{"formula": "ZrAuZn₄ intermetallic", "sg": "P6/mmm", "case": "(0001) slab", "xc": "an ML model of the study of adsorption in HSE06+D4 (starting from r2SCAN's structures)", "HSE06-D4 adsorption energy of NH₃ [eV]": -0.90}